These calculated values have been blurred a little, so none is exact

According to approximate HSE06, the F-Y pair (F_O–Y_Hf) in monoclinic hafnium dioxide (remark: at or just beyond a band edge in HSE06) has a (1-/2-) charge transition level above the VBM of 5.59 eV.
According to approximate HSE06, the C-Si pair (C_Al–Si_Al) in alpha-aluminium oxide (R3̄c, #167) has a pair binding energy ((C_Al-Si_Al)⁰ from C_Al¹⁻ + Si_Al¹⁺, energy cost of separating the pair) of 1.32 eV.
According to approximate HSE06, the C-H pair (C_N–Hᵢ) in wurtzite aluminium nitride (remark: C_N–H_i(+4) may not be converged) has a (4+/1+) charge transition level below the CBM of 5.7 eV.
According to approximate HSE06, the Cl-Ga pair (Cl_C–Ga_Si) in 4H-carborundum has a (1+/0) charge transition level above the VBM of 2.33 eV.